Rough figures, taken from calculations and perturbed at random

Task: estimate the approximate HSE06 result for As interstitial, q = +5 in In2O3 (Ia-3) (bixbyite) (remark: r2SCAN's barrier changed by -0.31 eV from the smaller supercell to the larger, so it may not be converged in the cell's size; In r2SCAN a form with the displaced host atom further from the guest, or the host further rearranged, lies up to 0.2 eV below the lowest compact form).
Answer: migration energy (in all three dimensions) 0.92 eV

Q: What does approximate HSE06 give for Zr_int with charge +1 in ZnTe (F-43m) (zinc-blende, unpaired electrons: 3) (remark: The search reached its limit of time before it had tried every likely hop, so a lower path is likelier than usual; If the spin changes on the way, to 1 unpaired electrons, the barrier in r2SCAN could be as low as 1.38 eV)?
A: The diffusion barrier (in all three dimensions) is 1.85 eV.

Task: estimate the approximate HSE06 result for interstitially diffusing Ga carrying total charge +3 in bixbyite Sc2O3.
Answer: migration energy (in all three dimensions) 1.96 eV

Task: estimate the approximate HSE06 result for Be_Ga + V_Ga complex with charge -4 in GaAs (F-43m) (zinc-blende) (remark: The guest and the vacancy have formal charges of one sign, so they may repel, and be kept together only by the definition).
Answer: kinetic barrier to long-range diffusion (in all three dimensions) 2.53 eV

Q: What does approximate r2SCAN give for Cr atom at an interstitial site in the +2 charge state in SrTiO3 (tetragonal, unpaired electrons: 4) (remark: The search reached its limit of time before it had tried every likely hop, so a lower path is likelier than usual; The lowest form's or the saddle's largest moves, in the smaller cell and then in HSE06, add up to over 0.8 Å, so HSE06's value is less sure)?
A: The migration energy (in all three dimensions) is 1.51 eV.

Q: What does approximate r2SCAN give for the Zr_La–V_La complex, q = -2 in La2O3 (hexagonal)?
A: The migration barrier (within the (0 0 1) plane) is 1.77 eV.

Q: What does approximate HSE06 give for F migration by the interstitial mechanism in ZrO2 (P42/nmc) (tetragonal, charge -1) (remark: With this defect the whole of the smaller supercell can distort from the tetragonal structure, and fall in r2SCAN by 0.4 eV)?
A: The long-range migration barrier (in all three dimensions) is 1.1 eV.

Q: What does approximate HSE06 give for S migration by the vacancy mechanism in Ga2O3 (C2/m) (β-phase, on O's site, paired with a vacancy of O, charge 0)?
A: The migration barrier (along [0 1 0]) is 4.14 eV.

Task: estimate the approximate HSE06 result for interstitial Au atoms in charge state +3 in LaAlO3 (rhombohedral).
Answer: energy barrier for diffusion (excluding formation) (in all three dimensions) 3.36 eV

Task: estimate the approximate r2SCAN result for Ta on the Rh site paired with a Rh vacancy in Rh (Fm-3m) (fcc).
Answer: energy barrier for diffusion (excluding formation) (in all three dimensions) 1.5 eV

Task: estimate the approximate r2SCAN result for Li(i) with charge +1 in SnO2 (rutile).
Answer: long-range migration barrier (along [0 0 1]) 0.27 eV

Q: What does approximate r2SCAN give for the -3 state of La_Al with a neighbouring V_Al in AlN (P63mc) (wurtzite)?
A: The migration barrier (within the (0 0 1) plane) is 3.93 eV.

Task: estimate the approximate HSE06 result for substitutional N on the O sublattice diffusing with a O vacancy with charge -1 in quartz-type GeO2 (remark: At the highest saddle the closed shell isn't the lowest electronic state).
Answer: migration enthalpy (in all three dimensions) 4 eV

Task: estimate the approximate r2SCAN result for the Ni interstitial in the +2 charge state in rhombohedral LiTaO3 (unpaired electrons: 2).
Answer: migration barrier (within the (0 0 1) plane) 2.26 eV

Q: What does approximate r2SCAN give for vacancy-mediated F_O (V_O partner), q = +3 in MgO (rock-salt) (remark: The guest and the vacancy have formal charges of one sign, so they may repel, and be kept together only by the definition)?
A: The migration barrier (in all three dimensions) is 1.9 eV.

Task: estimate the approximate r2SCAN result for interstitial In atoms in the +1 charge state in SiGe, ordered as zinc blende (the real alloy is random) (remark: In r2SCAN the search met a form with two or more host atoms on other elements' sites, 1.3 eV under the path's top).
Answer: migration energy (in all three dimensions) 1.23 eV

Task: estimate the approximate r2SCAN result for the +1 state of Ru on interstitial sites in bulk hexagonal BN (unpaired electrons: 1) (remark: If the spin changes on the way, to 3 unpaired electrons, the barrier in r2SCAN could be as low as 1.15 eV; If the spin changes on the way, to 3 unpaired electrons, the barrier in HSE06 could be as low as 1.23 eV).
Answer: migration barrier (within the (0 0 1) plane) 1.39 eV

Task: estimate the approximate r2SCAN result for interstitial Mg atoms in charge state +2 in fluorite CaF2.
Answer: migration barrier (in all three dimensions) 2.13 eV

Task: estimate the approximate r2SCAN result for Ag interstitial, q = 0 in Cu2O (cuprite, unpaired electrons: 1) (remark: The search reached its limit of time before it had tried every likely hop, so a lower path is likelier than usual; The lowest form's or the saddle's largest moves, in the smaller cell and then in HSE06, add up to over 0.8 Å, so HSE06's value is less sure).
Answer: long-range migration barrier (in all three dimensions) 0.43 eV

Q: What does approximate r2SCAN give for vanadium migration by the interstitial mechanism in HfO2 (Pca21) (polar orthorhombic, charge +2, unpaired electrons: 3) (remark: r2SCAN's barrier changed by +0.32 eV from the smaller supercell to the larger, so it may not be converged in the cell's size)?
A: The [0 0 1] migration barrier is 2.94 eV.

Q: What does approximate HSE06 give for Ar_int in charge state 0 in BAs (F-43m) (zinc-blende)?
A: The hopping barrier for long-range diffusion (in all three dimensions) is 1.38 eV.

Q: What does approximate r2SCAN give for F in interstitial configuration carrying total charge -1 in GaN (P63mc) (wurtzite)?
A: The kinetic barrier to long-range diffusion (along [0 0 1]) is 2.12 eV.

Task: estimate the approximate r2SCAN result for the +3 state of the Cl_O-V_O pair in hafnon, HfSiO4.
Answer: diffusion barrier (in all three dimensions) 2.96 eV

Q: What does approximate r2SCAN give for Ni on Ag moving with a neighbouring V_Ag in Ag (Fm-3m) (fcc)?
A: The migration barrier (in all three dimensions) is 0.55 eV.